Estimated by a model fitted to DFT

Co2Al9(101)/PtSn2(111) junction by surrogate r²SCAN+rVV10 => work of separation 1.88 J/m²